a-Al<sub>0.68</sub>In<sub>0.26</sub>Ta<sub>0.06</sub>O<sub>1.56</sub> by ML-r2SCAN+rVV10 (remark: a learned potential made the glass) → ΔE<sub>form</sub> -2.8 eV atom⁻¹
WNi4 on diamond(001) by ML-r²SCAN → interfacial energy 3.6 J/m2